Surrogate-model predictions

{"formula": "Fm-3m lanthanum(100)/Pm-3m barium zirconate (100) interface", "xc": "ML-r²SCAN+rVV10", "remark": "this method failed a lab check: work of separation", "work per unit area to separate the interface into two free surfaces [J/m²]": 2}
{"formula": "I4/mmm titanium hydride (101)/F-43m silicon carbide (111)A interface", "xc": "ML-r²SCAN+rVV10", "remark": "this method failed a lab check: work of separation", "work per unit area to separate the interface into two free surfaces [J/m²]": 3.1}
{"formula": "cobalt aluminide (110) deposited on Ta-terminated tungsten carbide-type tantalum nitride (10−12)", "xc": "ML-r²SCAN+rVV10", "remark": "this method has passed no lab check, and failed one on pairs that react", "reversible work per unit area to separate the interface into two free surfaces [J/m²]": 3.7}
{"formula": "P4/nmm zirconium monosulfide (001)/R-3m RbSmO2(0001) interface", "xc": "ML-r²SCAN+rVV10", "remark": "this method failed a lab check: work of separation", "work per unit area to separate the interface into two free surfaces [J/m²]": 0.2}
{"formula": "I4/mcm Mo5Si3(110) on P-6m2 MoP(0001)", "xc": "ML-r²SCAN+rVV10", "work per unit area to separate the interface into two free surfaces [J/m²]": 4.8}
{"formula": "P42/mnm ruthenium dioxide (101)/P6/mmm NdGa2(0001) interface", "xc": "ML-r²SCAN+rVV10", "work per unit area to separate the interface into two free surfaces [J/m²]": 4.3}
{"formula": "Immm Nb3B4(101)/I4/mmm indium(110) interface", "xc": "ML-r²SCAN+rVV10", "work per unit area to separate the interface into two free surfaces [J/m²]": 2.6}
{"formula": "Fddd titanium disilicide (111)/P63/mmc beryllium(10-10) interface", "xc": "ML-r²SCAN+rVV10", "work per unit area to separate the interface into two free surfaces [J/m²]": 2.4}
{"formula": "P-421c Pd4Se(100) on P-3m1 CaI2(0001)", "xc": "ML-r²SCAN+rVV10", "remark": "this method failed a lab check: work of separation", "work per unit area to separate the interface into two free surfaces [J/m²]": 0.6}
{"formula": "rhenium(0001) deposited on rutile-type germanium dioxide (100)", "xc": "ML-r²SCAN+rVV10", "remark": "this method failed a lab check: a work of adhesion's change between two substrates", "reversible work per unit area to separate the interface into two free surfaces [J/m²]": 1.7}
{"formula": "Fm-3m palladium(111)/P41212 silica(001) interface", "xc": "ML-r²SCAN+rVV10", "remark": "this method failed a lab check: work of separation", "work per unit area to separate the interface into two free surfaces [J/m²]": 1.6}
{"formula": "P4/mbm Ta3B2(111) on P63/mmc Zr(0001)", "xc": "ML-r²SCAN+rVV10", "work per unit area to separate the interface into two free surfaces [J/m²]": 4.5}
{"formula": "P63/mmc zirconium(0001)/Cmme Pb2OClF(001) interface", "xc": "ML-r²SCAN+rVV10", "remark": "this method failed a lab check: work of separation", "work per unit area to separate the interface into two free surfaces [J/m²]": 2}
{"formula": "P3121 barium zincate (10-10)/R-3m copper indium oxide (01-12) interface", "xc": "ML-r²SCAN+rVV10", "work per unit area to separate the interface into two free surfaces [J/m²]": 1.6}
{"formula": "R-3m antimony(0001)/I4/mcm Pt3Ge(101) interface", "xc": "ML-r²SCAN+rVV10", "work per unit area to separate the interface into two free surfaces [J/m²]": 1.4}
{"formula": "lanthanum(111) deposited on tantalum hemicarbide (01−11)", "xc": "ML-r²SCAN+rVV10", "remark": "this method has passed no lab check, and failed one on pairs that react", "reversible work per unit area to separate the interface into two free surfaces [J/m²]": 2.6}
{"formula": "P4/mbm Ta3B2(100)/Pm-3n Mo3Ge(100) interface", "xc": "ML-r²SCAN+rVV10", "work per unit area to separate the interface into two free surfaces [J/m²]": 4.9}
{"formula": "Pnma cobalt monoboride (001)/I-42m V3S(101) interface", "xc": "ML-r²SCAN+rVV10", "work per unit area to separate the interface into two free surfaces [J/m²]": 4.4}
{"formula": "Cmmm Ta5B6(010)/Pm-3m ScPd3(100) interface", "xc": "ML-r²SCAN+rVV10", "work per unit area to separate the interface into two free surfaces [J/m²]": 4.2}
{"formula": "P6/mmm YGa2(0001)/Pnma strontium metavanadate (100) interface", "xc": "ML-r²SCAN+rVV10", "remark": "this method failed a lab check: work of separation", "work per unit area to separate the interface into two free surfaces [J/m²]": 2.1}
{"formula": "R3m nickel(II) sulfide (10-11)/P42/mnm tin dioxide (101) interface", "xc": "ML-r²SCAN+rVV10", "remark": "this method failed a lab check: work of separation", "work per unit area to separate the interface into two free surfaces [J/m²]": 1.3}
{"formula": "Fd-3m C(111) on P63/m LaBr3(10-10)", "xc": "ML-r²SCAN+rVV10", "work per unit area to separate the interface into two free surfaces [J/m²]": 0.4}
{"formula": "CuZn(110) deposited on lithium oxide (111)", "xc": "ML-r²SCAN+rVV10", "remark": "this method failed a lab check: a work of adhesion's change between two substrates", "reversible work per unit area to separate the interface into two free surfaces [J/m²]": 0.7}
{"formula": "P63/mmc ruthenium(10-10)/Pnma LaAsTe(001) interface", "xc": "ML-r²SCAN+rVV10", "remark": "this method failed a lab check: work of separation", "work per unit area to separate the interface into two free surfaces [J/m²]": 2.3}
{"formula": "Im-3m vanadium(110)/P-4m2 CdZnTe2(112) [zincblende (110)] interface", "xc": "ML-r²SCAN+rVV10", "remark": "this method failed a lab check: work of separation", "work per unit area to separate the interface into two free surfaces [J/m²]": 2}
{"formula": "I4/mcm cobalt distannide (110)/Im-3m tantalum(110) interface", "xc": "ML-r²SCAN+rVV10", "work per unit area to separate the interface into two free surfaces [J/m²]": 3.5}
{"formula": "tin(100) deposited on corundum-type gallium oxide (11−20)", "xc": "ML-r²SCAN+rVV10", "remark": "this method failed a lab check: a work of adhesion's change between two substrates", "reversible work per unit area to separate the interface into two free surfaces [J/m²]": 0.6}
{"formula": "P-6m2 niobium nitride (10-12)/P-6m2 tungsten carbide (10-10) interface", "xc": "ML-r²SCAN+rVV10", "work per unit area to separate the interface into two free surfaces [J/m²]": 4.8}
{"formula": "nickel monoaluminide (110) deposited on ruthenium dioxide (100)", "xc": "ML-r²SCAN+rVV10", "remark": "this method has passed no lab check, and failed one on pairs that react", "reversible work per unit area to separate the interface into two free surfaces [J/m²]": 2.9}
{"formula": "lanthanum(111) deposited on yttrium monosilicide (111)", "xc": "ML-r²SCAN+rVV10", "remark": "this method has passed no lab check, and failed one on pairs that react", "reversible work per unit area to separate the interface into two free surfaces [J/m²]": 2}
{"formula": "hafnium(0001) deposited on cobalt disilicide (111)", "xc": "ML-r²SCAN+rVV10", "remark": "this method has passed no lab check, and failed one on pairs that react", "reversible work per unit area to separate the interface into two free surfaces [J/m²]": 4.2}
{"formula": "P4/mmm CoPt(100)/Pm-3m LaPd3(100) interface", "xc": "ML-r²SCAN+rVV10", "work per unit area to separate the interface into two free surfaces [J/m²]": 3.7}